Estimated by a model fitted to DFT

formula  theory  remark  work of separation [J/m²]
Pm-3m VIr3(110)/R3c BiAlO3(11-20) interface  ML-predicted r²SCAN+rVV10  this method failed a lab check: work of separation  3.3
Pm-3n V3Sb(110)/P6_3/mmc Zn(0001) interface  ML-predicted r²SCAN+rVV10  -  3.9
Pm-3m MgPd(110)/P6_3/mcm Zr5Ge3(10-10) interface  ML-predicted r²SCAN+rVV10  -  3
Fd-3m LaRh2(111)/R-3m B6As(01-12) interface  ML-predicted r²SCAN+rVV10  this method failed a lab check: work of separation  2.7
I222 Ag2BaSnSe4(010) on Cmce KO(111)  ML-predicted r²SCAN+rVV10  -  0.3
Fd-3m LaRu2(111)/Pm-3m NdZn(110) interface  ML-predicted r²SCAN+rVV10  -  2.4
Amm2 KNbO3(100)/Fm-3m CaF2(110) interface  ML-predicted r²SCAN+rVV10  -  0.7
Pnma SrCaGe(001)/C2/c Nb2O5(100) interface  ML-predicted r²SCAN+rVV10  -  1.1
P-43m Cu3TaSe4(110)/Fd-3m CoAl2O4(110) interface  ML-predicted r²SCAN+rVV10  -  1.2
P-3m1 TiSe2(0001) on Pbcn Mo2C(101)  ML-predicted r²SCAN+rVV10  -  2.1
Cmc21 BaZnF4(110) on Immm Li2PdO2(001)  ML-predicted r²SCAN+rVV10  -  1.2
Pm-3n Nb3Pt(111)/Fd-3m HfMo2(100) interface  ML-predicted r²SCAN+rVV10  -  4.9
P63/mmc Ti3AlC2(0001) on P4/mmm FePd(101)  ML-predicted r²SCAN+rVV10  -  4.5
Pnma IrGe(011)/Fm-3m La(100) interface  ML-predicted r²SCAN+rVV10  -  3.5
Pmn21 TaIrTe4(001) on P63mc ZnS(0001)A  ML-predicted r²SCAN+rVV10  this method failed a lab check: work of separation  0.3
I4/mmm In(110)/R-3m KLaO2(10-14) interface  ML-predicted r²SCAN+rVV10  this method failed a lab check: work of separation  0.6
Im-3m Li(110)/P4/mmm CoPt(100) interface  ML-predicted r²SCAN+rVV10  -  3.6
P-3m1 Ag2BaS2(0001)/I4/mmm Sm2O2Te(103) interface  ML-predicted r²SCAN+rVV10  -  0.8
Pnma SrIn2O4(001) on Pnma Ca2SiO4(100)  ML-predicted r²SCAN+rVV10  -  1.1
F-43m ScNiBi(110)/I-42d CdSnAs2(110) interface  ML-predicted r²SCAN+rVV10  -  1.9
Cmcm TiSi2(001) on Fm-3m LiBr(100)  ML-predicted r²SCAN+rVV10  this method failed a lab check: work of separation  0.3
P6/mmm NbAu2(11-20)/I4/mcm Fe2B(211) interface  ML-predicted r²SCAN+rVV10  -  3.9
P4/mbm Mo3B2(201)/Pm-3m YbHg(110) interface  ML-predicted r²SCAN+rVV10  -  2.9
CaF2(111) (fluorite type)/Pb(001) interface  ML-predicted r²SCAN+rVV10  this method failed a lab check: a work of adhesion's change between two substrates  0.3
Pm-3m ScAl3(110)/Pnma CaZrO3(100) interface  ML-predicted r²SCAN+rVV10  this method failed a lab check: work of separation  2.1
Fm-3m PbSe(100)/Fm-3m BaS(100) interface  ML-predicted r²SCAN+rVV10  -  0.8
Fm-3m Ni(100)/P4_2/mnm CoGa3(100) interface  ML-predicted r²SCAN+rVV10  -  3.7
Cmcm Hf3AlN(010)/Fm-3m YH2(111) interface  ML-predicted r²SCAN+rVV10  -  2.3
LaPO4(001) (monazite type)/Zr(0001) interface  ML-predicted r²SCAN+rVV10  this method failed a lab check: a work of adhesion's change between two substrates  1.5
Co(0001) on B2O3(01−11) (trigonal boria structure)  ML-predicted r²SCAN+rVV10  this method failed a lab check: a work of adhesion's change between two substrates  0.6
I4/mmm In(101) on Fd-3m PrPt2(111)  ML-predicted r²SCAN+rVV10  -  2.4
Pm-3m SrHg(100)/P6/mmm YSi2(10-11) interface  ML-predicted r²SCAN+rVV10  -  1.5